junction between Pb0.5Ca0.5TiO3 and LaSc0.25Al0.75O3 on a (001) La0.5Bi0.5Al0.25Sc0.75O3 substrate
functional: an ML model of a dielectric-dependent hybrid+SOC
remark: this method failed a lab check
valence band offset Ev(Ca0.5Pb0.5TiO3) − Ev(LaAl0.75Sc0.25O3): 1.25 eV

Rb2CaLa12Bi3Te12 in P2/m
functional: ML-r2SCAN+rVV10
rigidity modulus: 21.5 GPa

CaZrGeO5 in P-1, Ce on Ca's site, in the growth that favours it most
functional: ML-r2SCAN with HSE06 band edges
remark: further charges may be stable
midgap formation energy: -0.34 eV

rhombohedral Hf2C3Al in R-3m, no. 166
functional: ML-r²SCAN
Drude plasma frequency: 4.36 eV

junction between NaSbO3 and YIn0.75Sc0.25O3 on a (001) NaNbO3 substrate
functional: an ML model of a dielectric-dependent hybrid+SOC
remark: this method failed a lab check
conduction band offset Ec(YSc0.25In0.75O3) − Ec(NaSbO3): 2.97 eV

PbF2(111)/Ru(0001) interface
functional: ML-r2SCAN+rVV10 with HSE06 band edges
n-type barrier height: 2.38 eV

hexagonal Sc3MnAl3Si2 in P-62m, no. 189
functional: ML-r²SCAN
rigidity modulus: 78 GPa

Hf2InC in P63/mmc
functional: ML-r²SCAN
room-temperature resistivity: 12.1 uOhm cm

monoclinic Ce4PdO9 in C2/m, no. 12, indium substitutional on cerium (In_Ce), under the most favorable growth conditions for the defect
functional: ML-r2SCAN with HSE06 band edges
remark: further charges may be stable
midgap formation energy: 1.09 eV

N-terminated diamond(111) covered by YGa2
functional: ML-r2SCAN with HSE06 band edges
remark: this method failed a lab check
n-type barrier height: 1.07 eV

(02-21) rhombohedral Re3Ge surface in R-3c, no. 167
functional: ML-PBEsol
work function φ: 4.75 eV

Fm-3m Au(110) on R-3m RbTmO2(10-14), fit 2
functional: ML-r2SCAN+rVV10
remark: this method failed a lab check
work of separation per unit area: 0.98 J m⁻²

R-3m Ca2PI(10-14)/F-43m SiC(110) heterostructure
functional: ML-r2SCAN+rVV10 with HSE06 band edges
valence band offset Ev(Ca2PI) − Ev(SiC): 0.46 eV

In5AlCl8 in F-43m
functional: ML-r2SCAN+rVV10
enthalpy of formation: -1.23 eV per atom

MgS/In0.25Al0.75As0.875Sb0.125 on GaAs(001)
functional: ML-HSE06+SOC
remark: this method failed a lab check
valence band offset Ev(MgS) − Ev(In0.25Al0.75As0.875Sb0.125): -2.49 eV

monoclinic C9H13NO6S in P2_1, no. 4
functional: ML-r²SCAN
electron band mass: 6.6 m0

H-terminated diamond(001) covered by VSn2
functional: ML-r²SCAN
interfacial energy per unit area (γ_int): 0.88 J m⁻²

cubic Ta63NbN64 in Fm-3m, no. 225
functional: ML-r²SCAN
bulk modulus B0: 349 GPa

(0 0 1) tetragonal Ag2MoSe4 surface in I-42m, no. 121
functional: ML-r2SCAN+rVV10
surface energy σ: 0.18 J m⁻²

Lu4GaGeO in Cmcm
functional: ML-r²SCAN
Drude plasma frequency: 2.31 eV

Al3GaSb4 in P-43m, Te on Sb's site, in the growth that favours it most
functional: ML-r2SCAN+rVV10 with HSE06 band edges
remark: further charges may be stable
midgap formation energy: 0.45 eV

Al0.375Ga0.625N/In0.0625Al0.1875Ga0.75N on In0.125Ga0.875N(0001)
functional: ML-HSE06+SOC
remark: this method failed a lab check
conduction band offset Ec(In0.0625Al0.1875Ga0.75N) − Ec(Al0.375Ga0.625N): -0.36 eV

glassy Si0.4Al0.22Mg0.2Ta0.18O1.78
functional: ML-HSE06
remark: a learned potential made the glass
estimated band gap including tail states: 5.20 eV

a-ZrO2/crystalline Ta3MoN4 interface
functional: ML-r²SCAN
remark: a learned potential made the glass
unrelaxed work of adhesion: 1.45 J m⁻²

tetragonal ZnSnSb2 (zinc tin antimonide) in P-4m2, no. 115
functional: ML-r2SCAN+rVV10
rigidity modulus: 26.7 GPa

(0 0 1) monoclinic CaSe2 surface in C2/m, no. 12, from the bulk band edges
functional: ML-r2SCAN+rVV10
ionization potential: 5.08 eV

cubic Nb6VGa3W2 in P-43m, no. 215
functional: ML-r2SCAN+rVV10
enthalpy of formation: -0.18 eV per atom

interface between a-Nb0.6Sc0.4O1.8N0.2 and ML WS2
functional: ML-r2SCAN with hybrid band edges
remark: a learned potential made the glass; this method failed a lab check
electron barrier height: 0.38 eV

SiAuN2 in P4/mmm
functional: ML-r²SCAN
rigidity modulus: 85 GPa

YSbSe3 in R3m
functional: ML-r2SCAN and r2SCAN+rVV10
ε(0): 38.8

Ca3O(OH)4 in P-3m1
functional: ML-r2SCAN+rVV10
hole effective mass mp*: 2.88 m0

junction between Al0.5625In0.4375Sb and Al0.625Ga0.375As0.5Sb0.5 on a (001) In0.75Al0.25As substrate
functional: ML-HSE06+SOC
remark: this method failed a lab check
conduction band offset Ec(Al0.625Ga0.375As0.5Sb0.5) − Ec(In0.4375Al0.5625Sb): 0.00 eV